Estimates from a network trained on simulations for possibly hypothetical materials (not simulated directly)

orthorhombic Ba₂CaSb₂ (space group No. 72) / ML-r2SCAN+rVV10 / Tr(κ_L)/3 of the isotopically pure material at 300 K (BTE, r2SCAN functional) 1.16 W/mK
triclinic Na₂BiTi₂PaO₃F₁₂ (space group No. 2) / ML-r2SCANh (remark: without LO-TO splitting) / ω_max(Γ) 889 1/cm
tetragonal PdPtS₂ (space group No. 84) / ML-r2SCAN meta-GGA / B_0 141 GPa
rhombohedral ZnBON (space group No. 160), temperature: 300 / ML-r2SCAN meta-GGA / Tr(κ_L)/3 of the isotopically pure material at 300 K (BTE, r2SCAN functional) 50 W/mK
orthorhombic TeSO₄ (space group No. 62) / ML-HSE06 hybrid DFT / high-frequency dielectric constant ε_∞ 3.57
hexagonal Hf₃N (space group No. 194), (101̄3) face / ML-r2SCAN meta-GGA / work function φ 3.89 eV
tetragonal Ca₂Pt₃GaSi₄ (space group No. 115) / ML-r2SCAN meta-GGA / formation energy from the elements -0.87 eV atom⁻¹
triclinic ordered Ta₀.₂₅Nb₀.₇₅Ag₃S₄ (space group No. 2) / ML-r2SCAN meta-GGA / hole eff. mass 1.75 m₀
orthorhombic Ru₅Ir₃ (space group No. 25), neutral iridium vacancy, at the Ir-rich extreme / ML-r2SCAN meta-GGA / formation enthalpy 2.27 eV
In₀.₆₈₇₅Ga₀.₃₁₂₅As₀.₄₃₇₅P₀.₅₆₂₅/AlAsSb (Sb fraction 0.75) heterostructure, (001) orientation, at the in-plane lattice constant of InP / ML-HSE06+SOC (remark: this method failed a lab check) / valence band step from the second layer to the first layer -0.45 eV
film of Zr₃Ir on 4H-SiC (0001̄) / ML-r2SCAN with HSE06 band edges (remark: this method failed a lab check) / Schottky barrier height for electrons 1.32 eV
rhombohedral ordered In₀.₅Al₀.₅Sb (space group No. 160), substitutional zinc on the indium site / ML-HSE06 hybrid DFT (remark: further charges may be stable) / trap level E_t − E_v (0/−1) 0.02 eV
triclinic K₄Ga₃CoS₈ (space group No. 1) / ML-r2SCAN meta-GGA / high-frequency dielectric constant ε_∞ 4.57
Ir2Al (space group P2/m) / ML-r2SCAN meta-GGA / shear elastic modulus 140 GPa
monoclinic Ag₂HgGeS₄ (space group No. 7), substitutional aluminum on the germanium site / ML-HSE06 hybrid DFT (remark: further charges may be stable) / trap level E_t − E_v (0/−1) 0.05 eV
monoclinic BaVTe₃ (space group No. 12) / ML-r2SCAN+rVV10 / predicted band gap 0.00 eV
Ca3Ir4Al8 (space group Fm-3m) / ML-r2SCAN meta-GGA / Drude plasma frequency 2.57 eV
orthorhombic LiV₁₁NiB₂O₂₂ (space group No. 62) / ML-r2SCAN+U / shear elastic modulus 88 GPa
rhombohedral Ba₂AsAlS₅ (space group No. 146), antisite arsenic on the aluminum sublattice / ML-r2SCAN+rVV10 with HSE06 band edges (remark: further charges may be stable) / trap level E_t − E_v (+1/0) 0.83 eV
amorphous HfSiO₄/Sn₃Sc interface, interfacial oxygen 4.5 nm⁻² / ML-r2SCAN meta-GGA (remark: a learned potential made the glass) / work of separation W_sep without relaxation 2.04 J m⁻²
hexagonal Rb₃Sb (space group No. 194) / ML-HSE06+D3 / formation energy from the elements -0.47 eV atom⁻¹
film of cubic HfO₂ (111) on Ag₂ZnSiS₄ (010) / ML-r2SCAN+rVV10 with HSE06 band edges / valence band step from the substrate to the film -1.70 eV
KCaZrF7 (space group P-1) / ML-r2SCAN meta-GGA / m_e* 18.0 m₀
film of Ta₃N₅ (001) on La₄O₄Se₃ (100) / ML-r2SCAN+rVV10 with HSE06 band edges / valence band step from the substrate to the film 0.12 eV
hexagonal Sc₃Ti (space group No. 194) / ML-r2SCAN meta-GGA / formation energy from the elements 0.11 eV atom⁻¹
cubic ZrSnF₆ (space group No. 225) / ML-r2SCAN meta-GGA / m_e* 1.88 m₀
Ag(111) on ZnTiO3(0001) (ilmenite structure) / ML-r2SCAN+rVV10 with HSE06 band edges / Schottky barrier height for electrons 2.24 eV
amorphous Si0.8Nd0.2O1.9 on 4H-SiC / ML-r2SCAN with hybrid band edges (remark: a learned potential made the glass; this method failed a lab check; 4f levels left out) / conduction band discontinuity (insulator minus the semiconductor) 2.43 eV
monoclinic BaLu₆Mg₃S₁₃ (space group No. 12), temperature: 300 / ML-r2SCAN+rVV10 / Tr(κ_L)/3 of the isotopically pure material at 300 K (BTE, r2SCAN functional) 2.37 W/mK
R-3m Al4C3(0001) on Fm-3m SrTe(100) / ML-r2SCAN+rVV10 with HSE06 band edges / valence band step from the substrate to the film 0.09 eV
BC glass (atomic ratio B:C = 82:18, mass density 1.972 g cm⁻³) / ML-r2SCAN+rVV10 (remark: a learned potential made the glass) / ΔE_form 0.34 eV atom⁻¹
monoclinic Sc₂MnSe₄ (space group No. 12) / ML-r2SCAN+rVV10 and HSE06 / high-frequency dielectric constant ε_∞ 7.84